Machine-learning estimates, not calculations

{"compound": "tetragonal Mo3B2 (110) deposited on orthorhombic BeO2H2 (101)", "method": "ML-estimated r2SCAN+rVV10", "remark": "this method failed a lab check: work of separation", "ideal work of separation (W_sep) [J m-2]": 0.8}
{"compound": "cubic triiron silicide (110) deposited on cubic thallium chloride (110)", "method": "ML-estimated r2SCAN+rVV10", "remark": "this method failed a lab check: work of separation", "ideal work of separation (W_sep) [J m-2]": 0.95}
{"compound": "P63/mmc Ti3AlC2(0001) on Pnma SrCO3(001)", "method": "ML-estimated r2SCAN+rVV10", "remark": "this method failed a lab check: work of separation", "ideal work of separation (W_sep) [J m-2]": 0.96}
{"compound": "tetragonal Zr2Ni (101) deposited on rhombohedral PtCoO2 (01-12)", "method": "ML-estimated r2SCAN+rVV10", "ideal work of separation (W_sep) [J m-2]": 4.15}